Calculated results with some random noise added

Crystal  Symmetry  Case  Functional  Remark  Result
monoclinic Ga₂O₃  -  defect pair of C on the O site and interstitial Ga  approximate DFT-HSE06  -  binding energy Eb (energy cost of separating the pair) for C_O⁰ + Gaᵢ⁺¹ -> (C_O-Gaᵢ)⁺¹ 3.26 eV
TiSrO₃  I4/mcm, #140  Ar interstitial migration, tetragonal, charge state 0  approximate DFT-r2SCAN  -  energy barrier for migration within the (1 1̄ 0) plane 1.1 eV
m-ZrO₂  -  defect pair of Ti on the Zr site and interstitial O  approximate DFT-HSE06  -  binding energy Eb (energy cost of separating the pair) for Ti_Zr⁰ + Oᵢ⁺² -> (Ti_Zr-Oᵢ)⁺² 0.67 eV
alpha-Al₂O₃  R3̄c, #167  defect pair of Hf on the Al site and Si on the Al site  approximate DFT-HSE06  -  binding energy Eb (energy cost of separating the pair) for EF at midgap -0.41 eV
zircon-type HfSiO₄  -  defect pair of N on the O site and an O-site vacancy  approximate DFT-HSE06  -  (-1/-3) defect level above the top of the valence band 6.69 eV
WS₂  P6₃/mmc, #194  He interstitial migration, bulk 2H, charge state 0  approximate DFT-HSE06  -  energy barrier for migration within the (0 0 1) plane 0.45 eV
ferroelectric orthorhombic HfO₂  -  defect pair of Si on the Hf site and an O-site vacancy  approximate DFT-HSE06  -  (-3/-4) defect level below the bottom of the conduction band 1.2 eV
Mo  Im-3m  Ag migration by the vacancy mechanism, bcc, on Mo's site, paired with a vacancy of Mo  approximate DFT-r2SCAN  -  3D migration barrier 1.49 eV
h-BN  -  defect pair of a B-on-N antisite and Mg on the B site  approximate DFT-HSE06  -  (+1/0) defect level above the top of the valence band 2.74 eV
SiC  P6₃mc, #186  vanadium interstitial migration, 4H, charge state 0, unpaired electrons: 1  approximate DFT-r2SCAN  The lowest form's or the saddle's largest moves, in the smaller cell and then in HSE06, add up to over 0.8 Å, so HSE06's value is less sure  energy barrier for migration within the (0 0 1) plane 3.27 eV
diamond cubic Si  -  defect pair of substitutional Ge and substitutional Ge  approximate DFT-HSE06  -  binding energy Eb (energy cost of separating the pair) for Ge_Si⁰ + Ge_Si⁰ -> (Ge_Si-Ge_Si)⁰ -0.32 eV
CdTe  F4̄3m, #216  Ge interstitial migration, zinc-blende, charge state +2  approximate DFT-r2SCAN  -  3D migration barrier 0.52 eV
wurtzite AlN  -  defect pair of Sc on the Al site and a N-site vacancy  approximate DFT-HSE06  -  (+2/+1) defect level below the bottom of the conduction band 5.24 eV
fluorite CaF₂  -  calcium–fluorine divacancy  approximate DFT-HSE06  -  binding energy Eb (energy cost of separating the pair) for EF at midgap 1.36 eV
InGaZnO4  P2/m  N on O's site next to Sn on In's site, an ordered alloy  approximate DFT-HSE06  -  binding energy Eb (energy cost of separating the pair) for neutral defects 1.29 eV
BeO  P6₃mc, #186  Ru interstitial migration, wurtzite, charge state +2  approximate DFT-r2SCAN  -  3D migration barrier 3.21 eV
alpha-quartz SiO2  P3221  Ga on Si's site next to Zr on Si's site  approximate DFT-HSE06  -  binding energy Eb (energy cost of separating the pair) for Ga_Si⁻¹ + Zr_Si⁰ -> (Ga_Si-Zr_Si)⁻¹ 0 eV
Sc₂O₃  Ia3̄, #206  migration of the N_O–V_O pair, bixbyite, charge state -1  approximate DFT-HSE06  -  3D migration barrier 2.94 eV
2H-MoS2  P63/mmc  P on S's site next to Ti on Mo's site  approximate DFT-HSE06  at or just beyond a band edge in HSE06  (0/-1) defect level below the bottom of the conduction band 1.46 eV
YOF  R3̄m, #166  Ni interstitial migration, rhombohedral, charge state 0  approximate DFT-r2SCAN  -  energy barrier for migration within the (0 0 1) plane 1.23 eV
2H-WSe2  P63/mmc  P on Se's site next to a vacancy of W  approximate DFT-HSE06  P_Se–v_W(+1) can rearrange into a lower defect; P_Se–v_W can rearrange into a lower defect  binding energy Eb (energy cost of separating the pair) for P_Se⁰ + V_W⁰ + h⁺ -> (P_Se-V_W)⁺¹ 0.59 eV
cubic Y2O3  Ia-3  Ca on Y's site  approximate DFT-HSE06  the host may rearrange around Ca_Y(+1)  (+1/0) defect level above the top of the valence band 0.36 eV
zinc-blende ZnSe  F4̄3m, #216  defect pair of Li on the Zn site and a Zn-site vacancy  approximate DFT-HSE06  Li_Zn–v_Zn can rearrange into a lower defect  (0/-1) defect level above the top of the valence band 0.54 eV
ordered Hf₀.₅Zr₀.₅O₂  Pc, #7  oxygen divacancy, ordered mixed crystal  approximate DFT-HSE06  -  (+4/+2) defect level above the top of the valence band 3.85 eV
beta-Si3N4  P63/m  C on Si's site next to Ti on Si's site  approximate DFT-HSE06  -  binding energy Eb (energy cost of separating the pair) for C_Si⁰ + Ti_Si⁰ -> (C_Si-Ti_Si)⁰ 0.1 eV
zinc-blende Si₀.₅Ge₀.₅  F4̄3m, #216  defect pair of P on the Si site and a Ge-site vacancy, ordered mixed crystal  approximate DFT-HSE06  P_Si–v_Ge(-2) can rearrange into a lower defect; P_Si(+1) can rearrange into a lower defect; v_Ge(-3) can rearrange into a lower defect  binding energy Eb (energy cost of separating the pair) for P_Si⁺¹ + V_Ge⁻³ -> (P_Si-V_Ge)⁻² 1.71 eV
hexagonal La2O3  P-3m1  Hf on La's site next to N on O's site  approximate DFT-HSE06  -  (+3/0) defect level above the top of the valence band 2.23 eV
alpha-Ge  -  defect pair of substitutional S and H in an interstitial position  approximate DFT-HSE06  at or just beyond a band edge in HSE06  (+1/-1) defect level above the top of the valence band 0.85 eV
W  Im-3m  B migration by the interstitial mechanism, bcc  approximate DFT-r2SCAN  -  3D migration barrier 1.7 eV
zinc-blende GaP  F-43m  O on P's site next to O on P's site  approximate DFT-HSE06  the host may rearrange around O_P–O_P(0)  (0/-2) defect level above the top of the valence band 2.45 eV
ceria (CeO2)  Fm-3m  Sc on Ce's site next to a vacancy of O  approximate DFT-HSE06  -  (+2/+1) defect level above the top of the valence band 0.42 eV
C  Fd-3m  B on C's site next to Si on C's site  approximate DFT-HSE06  -  binding energy Eb (energy cost of separating the pair) for B_C⁻¹ + Si_C⁰ -> (B_C-Si_C)⁻¹ -1.48 eV